Machine-learning estimates, not calculations

Task: estimate the ML-estimated HSE06 result for B on Ga's site next to Sc on Ga's site in zinc-blende GaAs (F-43m).
Answer: pair binding energy (Fermi level in the middle of the gap, positive means attraction) 0.06 eV

Task: estimate the ML-HSE06 result for the K-Al pair (Kᵢ–Al_Si) in elemental silicon (Si).
Answer: pair binding energy (Fermi level at the valence band maximum, positive means attraction) 0.58 eV

Task: estimate the surrogate HSE06 result for the F-Cr pair (Fᵢ–Crᵢ) in hafnium zirconate (HfZrO₄) (Pc) (long-range-ordered alloy).
Answer: pair binding energy (Crᵢ (q = +2) + Fᵢ (q = -1) → (Crᵢ-Fᵢ) (q = +1), positive means attraction) 0.68 eV

Q: What does ML-HSE06 give for the Nb-Mo pair (Nb_W–Mo_W) in tungstenite (tungsten(IV) sulfide) (P6₃/mmc)?
A: The pair binding energy (neutral defects, positive means attraction) is -0.17 eV.

Q: What does ML-estimated HSE06 give for the H-vacancy pair (Hᵢ–Vac_Si) in disilicon dinitride oxide (Si₂N₂O) (Cmc2₁)?
A: The pair binding energy (Vac_Si (q = -3) + Hᵢ (q = +1) → (Vac_Si-Hᵢ) (q = -2), positive means attraction) is 4.86 eV.

Q: What does ML-estimated HSE06 give for the N-La pair (Nᵢ–La_Hf) in m-hafnium(IV) oxide?
A: The pair binding energy (neutral defects, positive means attraction) is 2.55 eV.

Q: What does estimated HSE06 give for the F-vacancy pair (Fᵢ–Vac_Si) in α-quartz silicon(IV) oxide?
A: The pair binding energy (Vac_Si (q = -4) + Fᵢ (q = -1) → (Vac_Si-Fᵢ) (q = -5), positive means attraction) is -1.56 eV.

Task: estimate the estimated HSE06 result for Pd on C's site next to interstitial F in 4H-SiC (P63mc).
Answer: pair binding energy (neutral defects, positive means attraction) 2.73 eV

Task: estimate the ML-estimated HSE06 result for the Zn-Mn pair (Zn_Ga–Mn_Ga) in gallium mononitride (GaN).
Answer: pair binding energy (Mn_Ga (q = +1) + Zn_Ga (q = -1) → (Mn_Ga-Zn_Ga) (q = 0), positive means attraction) 0.67 eV

Task: estimate the ML-HSE06 result for the C-Nb pair (Cᵢ–Nb_Zr) in baddeleyite (zirconium(IV) oxide).
Answer: pair binding energy (neutral defects, positive means attraction) 1.11 eV

Task: estimate the ML-HSE06 result for the vacancy-Hf pair (Vac_O–Hf_In) in bixbyite diindium trioxide.
Answer: pair binding energy (neutral defects, positive means attraction) -0.56 eV

Q: What does surrogate HSE06 give for the P-Nb pair (P_O–Nb_Ga) in indium gallium zinc oxide (InGaZnO₄) (P2/m) (long-range-ordered alloy)?
A: The pair binding energy (Nb_Ga (q = +2) + P_O (q = +3) → (Nb_Ga-P_O) (q = +5), positive means attraction) is -1.39 eV.

Q: What does surrogate HSE06 give for the Te-Ca pair (Te_O–Ca_Mg) in magnesium monoxide (MgO)?
A: The pair binding energy (neutral defects, positive means attraction) is 0.09 eV.

Task: estimate the ML-estimated HSE06 result for the Zr-Al pair (Zr_Hf–Al_Si) in hafnium(IV) silicate (HfSiO₄) (I4₁/amd).
Answer: pair binding energy (Al_Si (q = -1) + Zr_Hf (q = 0) → (Al_Si-Zr_Hf) (q = -1), positive means attraction) 0.07 eV

Q: What does ML-predicted HSE06 give for Li on Al's site next to Sr on Al's site in wurtzite AlN (P63mc)?
A: The pair binding energy (Li_Al (q = -1) + Sr_Al (q = -1) → (Li_Al-Sr_Al) (q = -2), positive means attraction) is 0.27 eV.

Q: What does estimated HSE06 give for Ag on Zn's site next to a vacancy of Zn in wurtzite ZnO (P63mc)?
A: The pair binding energy (Ag_Zn (q = 0) + Vac_Zn (q = 0) → (Ag_Zn-Vac_Zn) (q = 0), positive means attraction) is 0.8 eV.